Within ML-r2SCAN, P₂Au₄Al₃ [I4̄m2] is found to have a minimum unscreened ħω_p over polarizations of 2.2 eV.
SrRuO₃ (010)/DyCl₃ (010) was studied in ML-r2SCAN+rVV10 with HSE06 band edges (remark: this method failed a lab check; 4f levels left out), where its E_F − E_v at the interface equals 4.3 eV.